Machine-learning estimates, not calculations

At the estimated r2SCAN+rVV10 level, CoSi(110) [P213]/CuAlS2(110) [I-42d] (remark: this method failed a lab check: work of separation) shows a work of separation of 1.07 J/m². At the estimated r2SCAN+rVV10 level, ScSe(100) [Fm-3m]/ErMg(111) [Pm-3m] shows a work of separation of 1.49 J/m². At the estimated r2SCAN+rVV10 level, CoSi(110) [P213]/ScPdSb(110) [F-43m] (remark: this method failed a lab check: work of separation) shows a work of separation of 2.82 J/m². According to estimated r2SCAN+rVV10, Mo3Si(111) [Pm-3n]/CaSnF6(01-12) [R-3] (remark: this method failed a lab check: work of separation) has a work of separation of 1.4 J/m². At the estimated r2SCAN+rVV10 level, P63/mmc Ho(10-10) on Pnma NiSi(111) shows a work of separation of 3.76 J/m². According to estimated r2SCAN+rVV10, AlAs(100) [F-43m]/PdS2(001) [Pbca] has a work of separation of 0.64 J/m². At the estimated r2SCAN+rVV10 level, Ag(100) [Fm-3m]/Ti2C(100) [Fd-3m] shows a work of separation of 2.13 J/m². At the estimated r2SCAN+rVV10 level, Pa-3 PdAs2(100) on Pa-3 PtAs2(100) (remark: this method failed a lab check: work of separation) shows a work of separation of 2.06 J/m². According to estimated r2SCAN+rVV10, RuAl2(001) [Fddd]/BiOBr(001) [P4/nmm] has a work of separation of 0.38 J/m². At the estimated r2SCAN+rVV10 level, YH2(111) [Fm-3m]/Mg2Ge(110) [Fm-3m] (remark: this method failed a lab check: work of separation) shows a work of separation of 1.23 J/m². According to estimated r2SCAN+rVV10, Zr5Al3C(10-11) [P63/mcm]/YSi2(103) [I41/amd] has a work of separation of 2.81 J/m². At the estimated r2SCAN+rVV10 level, YZn(100) [Pm-3m]/Cu(111) [Fm-3m] shows a work of separation of 2.98 J/m². At the estimated r2SCAN+rVV10 level, I4/mmm La2BiO2(101) on P-6m2 MoP(10-11) shows a work of separation of 1.69 J/m². According to estimated r2SCAN+rVV10, Sr(001) on ZrO2-ended BaZrO3(001) (cubic perovskite structure) (remark: this method failed a lab check: a work of adhesion's change between two substrates) has a work of separation of 1.35 J/m². According to estimated r2SCAN+rVV10, PdTe2(0001) [P-3m1]/Hf3Si2(100) [P4/mbm] has a work of separation of 2.37 J/m². According to estimated r2SCAN+rVV10, ThS2(001) [Pnma]/Na3OCl(100) [Pm-3m] has a work of separation of 1.53 J/m². According to estimated r2SCAN+rVV10, Ti(0001) on HfO2(110) (polar orthorhombic hafnia structure) (remark: this method failed a lab check: a work of adhesion's change between two substrates) has a work of separation of 2.71 J/m². At the estimated r2SCAN+rVV10 level, TiAl(110) [P4/mmm]/CuAl2(101) [I4/mcm] shows a work of separation of 2.76 J/m². At the estimated r2SCAN+rVV10 level, Pa-3 CuS2(100) on I4/mmm WSi2(001) shows a work of separation of 1.74 J/m². At the estimated r2SCAN+rVV10 level, MnPS3(001) [C2/m]/GaGeTe(0001) [R-3m] shows a work of separation of 0.22 J/m². According to estimated r2SCAN+rVV10, Ti2AlC(0001) [P63/mmc]/Mo(111) [Im-3m] has a work of separation of 4.15 J/m². According to estimated r2SCAN+rVV10, FePt(100) [P4/mmm]/AlP(110) [F-43m] (remark: this method failed a lab check: work of separation) has a work of separation of 2.42 J/m². At the estimated r2SCAN+rVV10 level, P63/mmc AuSn(0001) on Fm-3m Cu(100) shows a work of separation of 2.56 J/m². At the estimated r2SCAN+rVV10 level, Bi(01-12) [R-3m]/Pd(110) [Fm-3m] shows a work of separation of 2.6 J/m². According to estimated r2SCAN+rVV10, Ce(001) on a Zr-terminated orthorhombic perovskite-structured CaZrO3(010) substrate (remark: this method failed a lab check: a work of adhesion's change between two substrates) has a work of separation of 1.73 J/m². At the estimated r2SCAN+rVV10 level, Ba3P4(100) [Fdd2]/FeSe2(001) [Pnnm] shows a work of separation of 1.42 J/m². According to estimated r2SCAN+rVV10, Immm Nb3B4(001) on Pm-3m MgAg(100) has a work of separation of 3.49 J/m². According to estimated r2SCAN+rVV10, Fm-3m GdSb(100) on Pm-3m HfIr3(100) has a work of separation of 3.49 J/m². At the estimated r2SCAN+rVV10 level, Pt(111) [Fm-3m]/CaCl2(100) [Pnnm] (remark: this method failed a lab check: work of separation) shows a work of separation of 0.66 J/m². According to estimated r2SCAN+rVV10, TiW(110) [Fd-3m] [bcc (110)]/BaBiO3(10-1) [C2/m] (remark: this method failed a lab check: work of separation) has a work of separation of 4.25 J/m². At the estimated r2SCAN+rVV10 level, P63/mmc ScTe(10-11) on Fm-3m Ni(111) shows a work of separation of 3.06 J/m². According to estimated r2SCAN+rVV10, Cu(111) on YB2(10−11) (aluminium diboride structure) (remark: this method has passed no lab check, and failed one on pairs that react) has a work of separation of 2.78 J/m².